Estimates for ideal, clean interfaces

When Zr(0001) on LaInO3(010) (orthorhombic perovskite type) is calculated with estimated r2SCAN+rVV10 (remark: this method failed a lab check: a work of adhesion's change between two substrates), the work of separation is 4.11 J/m².